Properties predicted by machine learning for known or invented materials

Q: What does ML-r²SCAN+rVV10 give for Os(0001) on top of AlN(11−20) (remark: this method failed a lab check)?
A: The W_sep is 2.43 J/m².